Surrogate-model predictions

| formula | space group | system | functional | remark | result |
|---|---|---|---|---|---|
| hafnon, HfSiO4 | - | nearest-neighbor pair of an oxygen vacancy and substitutional tin on the hafnium sublattice | surrogate HSE06 | shallow levels aren't counted | energy of the +2/0 transition above the valence band top 2.85 eV |
| BN | F-43m | substitutional W on the B sublattice beside a Si atom occupying a B site | ML-predicted HSE06 | shallow levels aren't counted | transition level above valence band (+1/0) 4.18 eV |
| zinc-blende ZnS | F-43m | Si occupying one Zn site in the first coordination shell of the Cu-on-Zn substitution | surrogate HSE06 | shallow levels aren't counted | +1/-1 ionization level above the VBM 2.83 eV |
| silicon | - | nearest-neighbor pair of a Li interstitial and interstitial H | estimated HSE06 | shallow levels aren't counted | +2/0 level relative to the VBM 0.09 eV |
| alpha-Al2O3 | - | K on Al's site next to Li on Al's site | ML-estimated HSE06 | shallow levels aren't counted | thermodynamic -3/-4 level above the valence band 3.35 eV |
| monoclinic ZrO2 | - | nearest-neighbor pair of Ta at a Zr site and K at a Zr site | ML-predicted HSE06 | shallow levels aren't counted | position of the -2/-3 level above the VBM 5.15 eV |
| 4H-SiC | - | rhenium substituting for silicon next to substitutional selenium on the silicon sublattice | surrogate HSE06 | shallow levels aren't counted | ε(0/-1) above the valence band maximum 2.68 eV |
| beta-Ga2O3 | - | complex of Cu on the Ga site and a Cu atom occupying a Ga site | ML-predicted HSE06 | shallow levels aren't counted | transition level above valence band (-3/-4) 3.71 eV |
| SiGe, ordered as zinc blende (the real alloy is random) | - | Pd in place of one Ge atom next to Zn in place of one Si atom | surrogate HSE06 | shallow levels aren't counted | transition level above valence band (-1/-2) 0.76 eV |
| zinc-blende GaAs | - | first-neighbour pair formed by one Mn atom in an interstitial position and substitutional Y on the Ga site | ML-estimated HSE06 | shallow levels aren't counted | +2/+1 thermodynamic level (from VBM) 0.33 eV |
| wurtzite AlN | - | Co_i defect with Li on the Al sublattice as its nearest neighbour | surrogate HSE06 | shallow levels aren't counted | transition level above valence band (+1/0) 1.51 eV |
| rutile SnO2 | - | first-neighbour pair formed by Na occupying one Sn site and C occupying one O site | surrogate HSE06 | shallow levels aren't counted | energy of the +2/+1 transition above the valence band top 2.2 eV |
| monoclinic HfO2 | P21/c | N at an O site next to a Sn atom occupying a Hf site | estimated HSE06 | shallow levels aren't counted | transition level above valence band (+3/+2) 1.4 eV |
| zinc-blende GaSb | F-43m | Al_Ga substitutional defect paired with the Ga-on-Sb substitution at nearest-neighbour distance | ML-HSE06 | shallow levels aren't counted | transition level above valence band (0/-1) 0.18 eV |
| cubic diamond (C) | - | As on C's site next to interstitial Cu | ML-HSE06 | shallow levels aren't counted | +1/0 level, VBM-referenced 2.68 eV |
| sinoite (Si2N2O) | - | C_O substitutional defect as a nearest neighbour of the Y-on-Si substitution | ML-predicted HSE06 | shallow levels aren't counted | thermodynamic +2/+1 level above the valence band 1.01 eV |
| rock-salt MgO | - | S on the O sublattice and substitutional Zr on the Mg site side by side | estimated HSE06 | shallow levels aren't counted | ε(+1/0) above the valence band maximum 5.39 eV |
| alpha-quartz SiO2 | P3221 | first-neighbour pair formed by a single Re atom replacing Si and As at a site normally held by Si | ML-HSE06 | shallow levels aren't counted | transition level for -1/-2 relative to the VBM 7.08 eV |
| InGaZnO4 | P2/m | Ge occupying one Zn site and substitutional Fe on the In site on neighbouring sites, an ordered alloy | surrogate HSE06 | shallow levels aren't counted | +2/+1 thermodynamic level (from VBM) 1.91 eV |
| cubic Sc2O3 | Ia-3 | complex of S on the O sublattice and the C-on-Sc substitution at nearest-neighbour separation | estimated HSE06 | shallow levels aren't counted | transition level above valence band (-3/-5) 5.6 eV |
| fluorite CeO2 | - | P_Ce-Zn_Ce pair | estimated HSE06 | shallow levels aren't counted | position of the -1/-3 level above the VBM 3.22 eV |
| wurtzite GaN | - | nearest-neighbour pair of a single I atom replacing N and the V_N defect | ML-HSE06 | shallow levels aren't counted | thermodynamic charge transition level (+3/+2) from the valence band 1.94 eV |
| rutile GeO2 | - | La on Ge's site next to a vacancy of O | estimated HSE06 | shallow levels aren't counted | thermodynamic charge transition level (+1/-1) from the valence band 3.15 eV |
| zinc-blende GaP | - | As occupying one Ga site directly beside Te on the P sublattice | ML-estimated HSE06 | shallow levels aren't counted | ε(+2/+1) referenced to the valence band edge 0.35 eV |